Learned estimates of DFT results for materials that may not exist:

ML-HSE06 gives the (001) surface of SrZn15S16 (space group Pc) (from the bulk band edges) a valence band maximum below the vacuum level of 6.29 eV.

ML-RPBE predicts that the (01-13) surface of AsRbS2Y2 (space group P-3m1) has a RPBE Ead(OH) of -0.27 eV.